Machine-learning estimates, not calculations

ML-estimated HSE06 predicts that a nearest-neighbor pair of Zr at a Hf site and a Ca atom occupying a Hf site in polar orthorhombic HfO2 has a complex binding energy for total charge -2 of 0.04 eV.
estimated HSE06 predicts that Cl_Si–V_Si pair, q = -1 in 3C-SiC has a migration enthalpy of 4.95 eV.
ML-estimated HSE06 gives C on Si's site next to Se on Si's site in zinc-blende SiGe (an ordered alloy) a fixed-charge binding energy (q = +2) of 0.03 eV.
ML-predicted HSE06 gives Mg on Al's site next to Sn on Al's site in α-Al2O3 a binding energy with pair and constituents neutral of 5.82 eV.
ML-estimated HSE06 gives the 1NN complex of one Zn atom in place of a host Ge atom with one Nb atom in place of a host Ge atom in rutile GeO2 (P42/mnm) a binding energy (positive if they attract) (Fermi level at the conduction band's bottom) of 1.27 eV.
estimated HSE06 predicts that Mg in place of one Al atom paired with a P_Al substitution in wurtzite AlN (remark: shallow levels aren't counted) has a ε(+1/-1) above the valence band maximum of 4.4 eV.
ML-HSE06 gives the 1NN complex of Cl occupying one O site with a single Nb atom replacing Zr in monoclinic ZrO2 (P21/c) a charge-neutral pair binding energy of 1.07 eV.
surrogate HSE06 gives chlorine replacing a nitrogen atom paired with a manganese interstitial in wurtzite GaN (P63mc) (remark: shallow levels aren't counted) a transition level above valence band (+1/0) of 2.87 eV.
ML-HSE06 predicts that the first-neighbour pair formed by Te on the C sublattice and substitutional O on the C site in diamond (remark: shallow levels aren't counted) has a transition level above valence band (-1/-2) of 5.11 eV.
ML-estimated HSE06 predicts that the nearest-neighbour pair of a single Fe interstitial and an extra Fe atom between lattice sites in diamond cubic Si has an association energy for Fe_i(+1) + Fe_i(+1) → Fe_i–Fe_i(+2) of 0 eV.
estimated HSE06 gives Li on Ga's site next to interstitial O in zinc-blende GaP (remark: shallow levels aren't counted) a 0/-1 thermodynamic level (from VBM) of 0.49 eV.
ML-estimated HSE06 predicts that aluminum on the silicon site paired with an Al_Si substitution in β-Si3N4 has a binding energy (positive if they attract) (Al_Si(-1) + Al_Si(0) → Al_Si–Al_Si(-1)) of 0.24 eV.
surrogate HSE06 gives Be substituting for Zn next to a Sc_In substitution in InGaZnO4 (P2/m) (an ordered alloy) a binding energy (positive if they attract) (between neutral defects) of 0.01 eV.
surrogate r2SCAN gives vanadium migration by the interstitial mechanism in TiO2 (P42/mnm) (rutile, charge +3) a migration barrier of 1.01 eV.
ML-estimated HSE06 gives a complex of W at a site normally held by Ce and the Be interstitial at nearest-neighbour separation in cubic CeO2 (remark: shallow levels aren't counted) a thermodynamic +2/+1 level above the valence band of 2.81 eV.
ML-HSE06 gives interstitial Ge diffusion in Cu2O (Pn-3m) (cuprite, charge +4) a kinetic barrier to long-range diffusion of 0.98 eV.